Estimates, from a fitted model

# ML-estimated electron work function [eV]; ML-estimated volume per atom [Å³/atom]; ML-estimated formation enthalpy [eV/atom]
CH5N1.9Si0.1SnBr3 4.94, 17.65, -0.45
K5GaGe2 2.16, 36.4, -0.26
Nb2Te4Ge 4.48, 26.1, -0.55
KSbSO2 4.13, 21.0, -1.41
CuSr 2.66, 31.3, -0.06
SmSeBr 4.82, 30.5, -2.16
Sn2AuS1.59Se0.41I3 4.95, 32.2, -0.35
InSiTe 4.67, 28.7, -0.27
ZrTl 4.03, 22.2, -0.28
H8C2Br2SeCl2O4 5.25, 14.33, -0.64
Ba13Si14O 2.30, 30.5, -0.68
InSbSe3 5.17, 26.4, -0.41
NaB6 3.63, 9.71, -0.16
Ta0.0279Nb0.9021Se2 5.66, 21.7, -0.97
Cs2.75Rb0.25C60 3.46, 10.07, 0.02
Yb0.18Ca0.82Pd2Al3 (P6/mmm) 3.84, 17.72, -0.77
SrH5N2SnBr3 4.57, 18.36, -0.87
InW (R3m) 4.32, 18.94, 0.19
Sc0.95Gd0.05 (Fm-3m) 3.44, 25.2, -0.14
CeSm5Cu5Ni3Sn 2.84, 20.1, -0.38
La0.31Sr0.69B6 2.53, 10.33, -0.45
CrCs6O6 3.15, 26.1, -1.76
Ta2SnS6 (R3) 5.12, 21.4, -0.90
SrCdS2 (Pnma) 4.45, 24.2, -1.58